Surrogate-model predictions

* GeO2, P(i)(-1), rutile: estimated HSE06 rate-limiting migration barrier 1.23 eV
* 4H-SiC, diffusion of interstitial vanadium, q = +2: surrogate HSE06 migration barrier 3.14 eV
* orthorhombic YF3, mobile interstitial Ni, q = +3: ML-HSE06 migration barrier 1.98 eV
* AlN (space group P63mc), P_int, q = +1, wurtzite: ML-estimated r2SCAN migration enthalpy 1.24 eV